Rough figures, taken from calculations and perturbed at random

- monoclinic HfO2, W occupying one Hf site adjacent to the Si_Hf substitutional defect: approximate HSE06 transition level below conduction band (0/-1) 0.99 eV